Calculated results with some random noise added

At the approximate DFT-HSE06 level, the B$_{C}$–O$_{C}$ center in 4H-SiC in P6$_3$mc, hexagonal shows a binding energy of the complex (positive = bound) for B$_{C}^{-}$ + O$_{C}^{2+}$ -> (B$_{C}$-O$_{C}$)$^{+}$ of 0.74 eV.
According to approximate DFT-HSE06, a vacancy of Ca next to a vacancy of Ca in CaF2 in Fm-3m (remark: v_Ca–v_Ca(-3) may not be converged) has a binding energy of the complex (positive = bound) for V$_{Ca}^{2-}$ + V$_{Ca}^{-}$ -> (V$_{Ca}$-V$_{Ca}$)$^{3-}$ of -0.07 eV.
According to approximate DFT-HSE06, the Sb$_{Si}$–F$_{i}$ center in zinc blende Si$_{0.5}$Ge$_{0.5}$ (an ordered alloy) (remark: F_i can rearrange into a lower defect) has a binding energy of the complex (positive = bound) for Fermi energy at mid-gap of 0.65 eV.
At the approximate DFT-HSE06 level, O on S's site next to a vacancy of W in 2H-WS2 in P63/mmc (remark: O_S–v_W(-3) may not be converged) shows a trap level E$_t$ − E$_v$ (2-/3-) of 1.38 eV.
According to approximate DFT-HSE06, the Si$_{Ga}$–Sn$_{Ga}$ center in zinc blende GaAs has a binding energy of the complex (positive = bound) for neutral pair from neutral constituents of -0.48 eV.
At the approximate DFT-HSE06 level, the N$_{O}$–Cu$_{i}$ center in alpha-quartz SiO$_2$ shows a binding energy of the complex (positive = bound) for neutral pair from neutral constituents of 5.29 eV.
At the approximate DFT-r2SCAN level, migration of the Be$_{Al}$–V$_{Al}$ pair in corundum Al$_2$O$_3$ in R-3c, rhombohedral (-4 charge state) (remark: The guest and the vacancy have formal charges of one sign, so they may repel, and be kept together only by the definition) shows a migration barrier within the (0 0 1) plane of 1.8 eV.
According to approximate DFT-r2SCAN, interstitial calcium diffusion in polar orthorhombic HfO$_2$ in Pca2$_1$, orthorhombic (+2 charge state) (remark: r2SCAN's barrier changed by +0.47 eV from the smaller supercell to the larger, so it may not be converged in the cell's size) has a [0 0 1] migration barrier of 1.89 eV.